ML-r2SCAN meta-GGA gives triclinic FeNiPd2Se2 (P-1) a shear modulus of elasticity of 29.8 GPa.
ML-r2SCAN meta-GGA predicts that orthorhombic CaNb6Ga (Cmcm) has a shear modulus of elasticity of 34.4 GPa.
ML-r²SCAN+D3 gives Ge12Te88 glass (remark: a learned potential made the glass) an estimated band gap (tail states excluded) of 0.89 eV.
ML-r2SCAN meta-GGA gives monoclinic CaMg2Ga4SiRh6 (C2/m) an enthalpy of formation of -0.72 eV per atom.
ML-r²SCAN+rVV10 predicts that SrSb2Se4 (P21/c) has an effective mass of a hole (m*_h) of 0.97 m₀.
ML-r²SCAN+rVV10 gives monoclinic C4H2Br2P4O2 (C2/c) an enthalpy of formation of -0.37 eV per atom.
ML-HSE06 + spin-orbit coupling gives a Ge/In0.1875Al0.25Ga0.5625As0.75Sb0.25 heterostructure, strained to AlP0.5Sb0.5 (001) (remark: this method failed a lab check) a valence-band edge of Ge above that of In0.1875Al0.25Ga0.5625As0.75Sb0.25 of 0.48 eV.
ML-r²SCAN+rVV10 gives a neutral V_Se center in tetragonal YSe3 (P-42_1m) (Se-rich) a defect formation energy of 0.46 eV.